Neural-network predictions for possibly hypothetical materials:

Calculations on the (11-1) face of YAg(PtO3)2 (No. 15) (from the bulk band edges) with ML-r²SCAN yield an ionisation energy of 5.5 eV.